Estimates, from a fitted model

For each compound: ML-estimated lattice constant a [ångströms]; ML-estimated volume per atom V₀ [Å^3]; ML-estimated highest phonon frequency [cm-1]; ML-estimated Debye temperature [K]; ML-estimated bulk modulus [GPa]
RbCd4Sb3 (space group P4/mmm, no. 123) = 4.704 31 144 119 24.5
Sc3NiGaO7 (space group P63) = 7.06 11.0 732 593 189
Ta0.74Sb3.26 (space group Pm-3n, no. 223) = 6.41 25 199 240 75
Pd0.9Sc0.1 (space group Fm-3m) = 7.82 15.1 225 287 178
GaNi3N (space group Pm-3m) = 3.711 10.6 578 357 188
Ca2GaPW2O12 (space group I41/a, no. 88) = 5.934 12.1 1053 358 99
Ce6RuSb2 (space group P-62m, no. 189) = 8.92 30 168 172 48.1
KGaTe2 (space group I4/mcm, no. 140) = 8.59 32 230 165 20.0